Rough figures, taken from calculations and perturbed at random.

Question: For substitutional As on Si site 1 of plane 1, with 4 Si nearest neighbors, in sample 1 of an amorphous Pt0.50Si0.50 contact to Si, what is the segregation energy from the bulk in approximate HSE06 (VASP, unrelaxed)? Answer: -0.9 eV.
Applied to Sn for Si in plane 2 (site 1, with 4 Si as neighbours) at a contact of amorphous Mo0.33Si0.67 on Si, sample 2, approximate r2SCAN (Ansatz, on VASP's structure) gives the segregation energy from the bulk as -0.08 eV.
We consider P in a void on the film side of the a-Zr0.50Si0.50/Si interface (sample 2, site 2, coordinated by 3 Zr and 3 Si), for which the approximate r2SCAN (VASP, relaxed, k points: 4) segregation energy from the bulk is about -1.33 eV.
Question: For substitutional Al on Ge site 4 of plane 3, with 3 Ge and 1 Si nearest neighbors, in sample 2 of an amorphous Ti0.62(Si,Ge)0.38 contact to Si0.5Ge0.5, what is the segregation energy from the bulk in approximate HSE06 (Ansatz, unrelaxed, k points: 2)? Answer: about -0.7 eV.
For a system consisting of the S-for-Ge substitution at site 3 in plane 1 of the a-Ti0.33(Si,Ge)0.67-on-Si0.5Ge0.5 contact (coordination 1 Ti + 2 Ge + 1 Si, sample 2), the approximate r2SCAN (VASP, relaxed) segregation energy from the bulk is -1.54 eV.
Next is substitutional As at the Ge site with 1 Ti and 3 Si neighbours (site 3) in the amorphous layer of the a-Ti0.50(Si,Ge)0.50/Si0.5Ge0.5 contact (sample 7), where approximate r2SCAN (VASP, relaxed, k points: 4) puts the segregation energy from the bulk at -1.23 eV.
Note that the approximate r2SCAN (VASP, relaxed, force limit: 0.01, spin orbit: False) segregation energy from the bulk for substitutional In on Si site 1 of plane 2, with 4 Si nearest neighbors, in sample 10 of an amorphous Ti0.50Si0.50 contact to Si is about -0.69 eV.
Using approximate r2SCAN (VASP, relaxed), we find that the segregation energy from the bulk for substitutional Se on Si site 1 of plane 2, with 4 Si nearest neighbors, in sample 2 of an amorphous Co0.50Si0.50 contact to Si is -1.7 eV.
At the approximate HSE06 + SOC level, the segregation energy from the bulk for P in a void on the film side of the a-Ti0.50Si0.50/Si interface (sample 23, site 2, coordinated by 3 Ti and 5 Si) is 0.62 eV.
Note that the approximate r2SCAN (VASP, relaxed, force limit: 0.015, k points: 4, spin orbit: False) segregation energy from the bulk for the Sb dopant occupying Si site 1 in layer 5 of an amorphous Ti0.33(Si,Ge)0.67 contact to Si0.5Ge0.5 (1 Ge and 3 Si nearest neighbors, sample 4) is about -0.14 eV.
For the segregation energy from the bulk for Al for Si in plane 3 (site 1, with 4 Si as neighbours) at a contact of amorphous Ti0.50Si0.50 on Si, sample 11, the approximate HSE06 (Ansatz, unrelaxed) value is -0.7 eV.
Using approximate HSE06 (VASP, unrelaxed, k points: 2), we find that the segregation energy from the bulk for Ga for Si in plane 1 (site 2, with 1 Ti, 2 Ge and 2 Si as neighbours) at a contact of amorphous Ti0.33(Si,Ge)0.67 on Si0.5Ge0.5, sample 2 is -0.2 eV.
The approximate r2SCAN (VASP, relaxed) number for the segregation energy from the bulk of As for Si in plane 5 (site 1, with 4 Si as neighbours) at a contact of amorphous Ti0.50Si0.50 on Si, wide sample 1 is about -0.40 eV.
